Estimated by a model fitted to DFT

ML-r²SCAN+rVV10 predicts that the In(001)/CaCd<sub>2</sub>Sb<sub>2</sub>(0001) interface (remark: this method failed a lab check: work of separation) has a work of separation W<sub>sep</sub> of 0.7 J m-2. ML-r²SCAN+rVV10 predicts that F-43m InP(100) on Fm-3m LiF(100) has a work of separation W<sub>sep</sub> of 0.4 J m-2. ML-r²SCAN+rVV10 predicts that the Cr<sub>2</sub>AlC(0001)/CuAu(001) interface has a work of separation W<sub>sep</sub> of 3.9 J m-2. ML-r²SCAN+rVV10 gives the Sr<sub>3</sub>SnO(100)/TbAs(100) interface a work of separation W<sub>sep</sub> of 1.2 J m-2. ML-r²SCAN+rVV10 predicts that P-62m TaN(10-10) on P42/nmc HfO2(001) (remark: this method failed a lab check: work of separation) has a work of separation W<sub>sep</sub> of 2.6 J m-2. ML-r²SCAN+rVV10 gives I4/mmm Ba2ZrS4(001) on P63mc ZnO(10-10) a work of separation W<sub>sep</sub> of 1.5 J m-2. ML-r²SCAN+rVV10 gives P63/mmc Tl(10-11) on Fd-3m Bi2Ir2O7(111) a work of separation W<sub>sep</sub> of 1.2 J m-2. ML-r²SCAN+rVV10 gives C2/m CuAl(11-2) on Pm-3n W(110) a work of separation W<sub>sep</sub> of 4.5 J m-2. ML-r²SCAN+rVV10 predicts that the Li(110)/Cu(100) interface has a work of separation W<sub>sep</sub> of 2 J m-2. ML-r²SCAN+rVV10 gives the NbIr(101)/TiSb<sub>2</sub>(112) interface a work of separation W<sub>sep</sub> of 2.9 J m-2. ML-r²SCAN+rVV10 gives I4/mcm Ta2B(001) on Pm-3m ScAl3(100) a work of separation W<sub>sep</sub> of 4.2 J m-2. ML-r²SCAN+rVV10 predicts that Im-3m Mo(110) on Pnnm RuP2(001) (remark: this method failed a lab check: work of separation) has a work of separation W<sub>sep</sub> of 4 J m-2.